Approximate values from a learned model for possibly hypothetical materials.

According to ML-r²SCAN, YRu<sub>2</sub>OGa<sub>4</sub> (R-3m) has an optical dielectric constant (real part, 633 nm) of 0.3. At the ML-r²SCAN level, TaRh<sub>2</sub> (P6<sub>2</sub>22) shows an optical dielectric constant (real part, 633 nm) of 12.7. According to ML-r²SCAN, Y13ZrZn6As3Ir6Rh3 (R3) has an optical dielectric constant (real part, 633 nm) of 2.2. According to ML-r2SCAN+rVV10, ZnCuGa (P6<sub>3</sub>/mmc) has an optical dielectric constant (real part, 633 nm) of -19.4. According to ML-r²SCAN, LaPdAs (P6<sub>3</sub>/mmc) has an optical dielectric constant (real part, 633 nm) of 11.3. At the ML-r²SCAN level, Ba<sub>8</sub>In<sub>2</sub>Si<sub>2</sub>Sn<sub>3</sub>Ir (Pmm2) shows an optical dielectric constant (real part, 633 nm) of 5.8. According to ML-r²SCAN, Sr<sub>4</sub>InTi<sub>3</sub>O<sub>12</sub> (Im-3m) has an optical dielectric constant (real part, 633 nm) of 3.7. At the ML-r²SCAN level, Hf<sub>6</sub>Al<sub>4</sub>Fe<sub>7</sub>Ni<sub>7</sub>Au<sub>4</sub> (C2/m) shows an optical dielectric constant (real part, 633 nm) of 0.0.